Estimates, from a fitted model

Columns: ML-estimated average atomic volume [Å³]; ML-estimated formation enthalpy [eV/atom]; ML-estimated thermal conductivity λ [W/(m K)]; ML-estimated melting temperature T_m [K]; ML-estimated Debye temperature [K]
R-3 In7Pd20 | 15.81 -0.48 56 1600 266
Pnma KBaPSe₃.₆₈O₀.₃₂ | 30.2 -1.32 0.73 1000 169
Ba₂BeSi₂O₇ | 14.03 -3.34 2.48 1900 443
chromium oxide (Cr₆O₁₁) | 9.42 -2.14 12.8 1900 726
Na₅Y₄Ti₄O₁₆Br | 13.59 -3.19 1.87 1700 480
copper lithium sulfide (CuLi₃S₂) | 15.05 -1.24 2.61 1200 450
Sr₃GeI₂ | 38.0 -1.41 0.91 1400 186
potassium manganese selenide (KMnSe₂) | 27.0 -0.95 2.05 1100 187
CsKWS₂O₉ | 16.22 -1.94 1.55 960 242
Ge4Li2Mn2O15Zn4 | 12.64 -2.02 2.67 1500 387
Ce₂SbC | 25.5 -0.85 2.28 1900 226
calcium manganese cadmium phosphide (CaMn₁.₉₆Cd₀.₀₄P₂) | 18.98 -0.91 4.57 1600 360
V₄H₉F₃O₃PS | 9.84 -1.37 1.99 880 433
YbCe2Ag3Sn3 | 24.7 -0.60 1.45 1400 221
K₂SiP₂ | 27.0 -0.61 2.31 1100 257
Ta10Se40I3 | 26.9 -0.54 1.08 1100 163